* Si11H17InN8O3 in P-1: ML-r2SCAN with spin–orbit coupling r²SCAN energy gap with spin-orbit interaction 4.53 eV
* Ag2TiSnS4 in Pmn21, Ti(Sn) defect, in the growth environment that most promotes this defect: ML-r2SCAN with HSE06 band edges (remark: further charges may be stable) E_f(q = 0, E_F = E_VBM) 2.00 eV
* CaY2Pd3 in P4/mmm: ML-r²SCAN imaginary dielectric function ε_2(633 nm) 9.0
* Ti3GaAg4Bi3S10 in R-3m: ML-r²SCAN fraction of incident sunlight absorbed by an opaque specimen 58.5 %
* La2Rh3Ir in R-3m: ML-r²SCAN stiffness coefficient c44 47.1 GPa
* YTaN3 in Cm: ML-r2SCAN with spin–orbit coupling r²SCAN energy gap with spin-orbit interaction 1.60 eV
* C5H10ClNO in P212121: ML-HSE optical reflectivity at photon energies below E_g 0.0490
* RbLiCdSe2 in I-4m2: ML-r2SCAN+rVV10 shifted to the HSE06 gap refractive index n in the crystallographic c direction at λ = 589 nm 2.35